Estimates for ideal, clean interfaces

Ir (111)/FeB-type ZrSi (111) interface
functional: ML-predicted r²SCAN+rVV10
remark: this method has passed no lab check, and failed one on pairs that react
ideal work of separation (W_sep): 4.3 J/m2

VTc (110) on top of GeSe (001)
functional: ML-predicted r²SCAN+rVV10
remark: this method failed a lab check: work of separation
separation work: 2.3 J/m2

RuO2 (100) on top of CoGa (110)
functional: ML-predicted r²SCAN+rVV10
separation work: 2.1 J/m2

CeO2 (110) on top of SiS2 (110)
functional: ML-predicted r²SCAN+rVV10
separation work: 0.3 J/m2

Pm-3n Nb3Pt(100) on I41/a CaWO4(001)
functional: ML-predicted r²SCAN+rVV10
remark: this method failed a lab check: work of separation
separation work: 2 J/m2

Mo2B (101) on top of LaCu2 (0001)
functional: ML-predicted r²SCAN+rVV10
separation work: 3.9 J/m2

TiAlN2 (001) [rock salt (100)] on top of ZnGeAs2 (100)
functional: ML-predicted r²SCAN+rVV10
remark: this method failed a lab check: work of separation
separation work: 1.9 J/m2

TiIr3 (111) on top of PbI2 (0001) [4H polytype]
functional: ML-predicted r²SCAN+rVV10
remark: this method failed a lab check: work of separation
separation work: 0.7 J/m2

P6/mmm LaGa2(0001) on Fd-3m LiZn(111)
functional: ML-predicted r²SCAN+rVV10
separation work: 2.2 J/m2

RuSb2 (010) on top of Ba5Nb4O15 (0001)
functional: ML-predicted r²SCAN+rVV10
separation work: 0.4 J/m2

NiAl (110) on top of Nd2O2Se (0001)
functional: ML-predicted r²SCAN+rVV10
remark: this method failed a lab check: work of separation
separation work: 1.1 J/m2

P4/mmm MnAl(001) on I4/mcm Mo2B(101)
functional: ML-predicted r²SCAN+rVV10
separation work: 4.7 J/m2

δ-NbN (100) on top of Nb2C (100)
functional: ML-predicted r²SCAN+rVV10
separation work: 3 J/m2

Fm-3m Cu(111) on P42/mnm CrO2(101)
functional: ML-predicted r²SCAN+rVV10
separation work: 2 J/m2

CuAu (101)/calcite-type MgCO3 (10−14) interface
functional: ML-predicted r²SCAN+rVV10
remark: this method failed a lab check: a work of adhesion's change between two substrates
ideal work of separation (W_sep): 0.6 J/m2

Sr(001) on TiB(101) (FeB structure)
functional: ML-predicted r²SCAN+rVV10
remark: this method has passed no lab check, and failed one on pairs that react
ideal work of separation (W_sep): 1.9 J/m2

PdGa (100) on top of Ni2B (110)
functional: ML-predicted r²SCAN+rVV10
separation work: 3.4 J/m2

CrO2 (100) on top of monoclinic Al2O3 (100)
functional: ML-predicted r²SCAN+rVV10
remark: this method failed a lab check: work of separation
separation work: 0.8 J/m2

Pt2Si (101) on top of Co2B (101)
functional: ML-predicted r²SCAN+rVV10
separation work: 3.4 J/m2

Cu (110) on top of Cu3VS4 (110)
functional: ML-predicted r²SCAN+rVV10
remark: this method failed a lab check: work of separation
separation work: 1.6 J/m2

SrSe (100) on top of ThSe2 (100)
functional: ML-predicted r²SCAN+rVV10
separation work: 0.3 J/m2

LaSe (100) on top of ThP (100)
functional: ML-predicted r²SCAN+rVV10
separation work: 1.8 J/m2

Re (0001)/anti-CdI2-type Ta2C (01−12) interface
functional: ML-predicted r²SCAN+rVV10
remark: this method has passed no lab check, and failed one on pairs that react
ideal work of separation (W_sep): 4.4 J/m2

Pm-3m KZnF3(110) on Pnma LaFeO3(100)
functional: ML-predicted r²SCAN+rVV10
separation work: 2 J/m2